Estimates for ideal, clean interfaces

formula, theory, remark, W_sep [J/m^2]
BeO(10-10) (P6_3mc) on CaGa4O7(100) (C2/c), estimated r2SCAN+rVV10, -, 1.77
Be(0001) (P6_3/mmc) on PrPt2(100) (Fd-3m), estimated r2SCAN+rVV10, -, 3.21
Fe2B(211) (I4/mcm) on Co2B(211) (I4/mcm), estimated r2SCAN+rVV10, -, 5.17
V3B4(110) (Immm) on ZrC(100) (Fm-3m), estimated r2SCAN+rVV10, -, 3.22
Ta(110) (Im-3m) on HoTl(111) (Pm-3m), estimated r2SCAN+rVV10, -, 2.8
Ti3B4(001) (Immm) on Cu(100) (Fm-3m), estimated r2SCAN+rVV10, -, 3.13
Pm-3m Sc3InN(100) on F-43m GaN(110), estimated r2SCAN+rVV10, this method failed a lab check: work of separation, 2.94
RuAl(111) (Pm-3m) on NiAl(111) (Pm-3m), estimated r2SCAN+rVV10, -, 6.74